{"compound": "Ni₄Tc₃Ta₉", "space_group": "P2₁/m, no. 11", "method": "ML-r2SCAN", "formation energy [eV per atom]": -0.27}
{"compound": "Nd3BeCrS7", "space_group": "P63", "method": "ML-HSE06", "formation energy [eV per atom]": -1.84}